ML-r2SCAN+rVV10 predicts that a neutral Al vacancy in BAl3As4 [P-43m] (Al-rich) has a formation energy of 4.23 eV.
ML-r2SCAN+U gives a neutral missing O atom (VO) in Fe3 Ga4 O12 Pr1 [R32] (at the O-rich extreme) a formation energy of 4.43 eV.
ML-DFT-r2SCAN gives a neutral missing O atom (VO) in K4Mo3O7(O2)4·2H2O [P-1] (at the O-rich extreme) a formation energy of 0.41 eV.
ML-DFT-r2SCAN gives a neutral O vacancy in PbScIn5Zr(BO3)8 [R3] (O-rich) a formation energy of 5.42 eV.
ML-DFT-r2SCAN predicts that a neutral missing Y atom (VY) in Ge1 Y1 [Cmcm] (at the Y-rich extreme) has a formation energy of 3.18 eV.
ML-DFT-r2SCAN predicts that a neutral missing B atom (VB) in B2 Ti2 Zn1 [P-6m2] (at the B-rich extreme) has a formation energy of 3.00 eV.
ML-DFT-r2SCAN gives a neutral missing Pd atom (VPd) in Ga5 Mg1 Pd6 [Cmmm] (at the Pd-rich extreme) a formation energy of 1.12 eV.
ML-DFT-r2SCAN gives a neutral missing Sn atom (VSn) in Nb1 Sn6 Zr11 [P-31m] (at the Sn-rich extreme) a formation energy of 3.99 eV.